Surrogate-model predictions for materials that may not exist

Mg3 Se2 Te1 [Cmc2_1], P_Se / an ML model of the study of a defect (r2SCAN+rVV10, against HSE06's band edges, with one trapped carrier's self-interaction removed) (remark: further charges may be stable) / defect formation energy at mid-gap under the most favorable growth conditions 0.85 eV
Bi6 O12 W1 [R-3], Pb_Bi / an ML model of the study of a defect (r2SCAN, against HSE06's band edges) (remark: further charges may be stable) / defect formation energy at mid-gap under the most favorable growth conditions 0.13 eV
SrWO4 (strontium tungstate) [I4_1/a], Sr_i, under the most favorable growth conditions for the defect / ML-r2SCAN with HSE06 band edges (remark: further charges may be stable) / energy of defect formation with the Fermi level at the gap centre 2.58 eV
Ga1 N4 P1 Zn2 [Pmn2_1], Ga_i, under the most favorable growth conditions for the defect / ML-r2SCAN with HSE06 band edges (remark: further charges may be stable) / energy of defect formation with the Fermi level at the gap centre 6.03 eV
La2 S5 Sn1 [Pbam], H_i, under the most favorable growth conditions for the defect / ML-r2SCAN with HSE06 band edges (remark: further charges may be stable) / energy of defect formation with the Fermi level at the gap centre 0.58 eV
Be1 Cd3 Te4 [I-42m], Zr_Te, under the most favorable growth conditions for the defect / ML-r2SCAN+rVV10 with HSE06 band edges (remark: further charges may be stable) / energy of defect formation with the Fermi level at the gap centre 3.63 eV
ordered MoSe1.5S0.5 [P3m1], Se_S, under the most favorable growth conditions for the defect / ML-r2SCAN+rVV10 with HSE06 band edges (remark: further charges may be stable) / energy of defect formation with the Fermi level at the gap centre -0.08 eV
Cd3 Hg1 Mg2 Te12 Zn6 [Cm], Sb_Cd / an ML model of the study of a defect (r2SCAN+rVV10, against HSE06's band edges, with one trapped carrier's self-interaction removed) (remark: further charges may be stable) / defect formation energy at mid-gap under the most favorable growth conditions 1.22 eV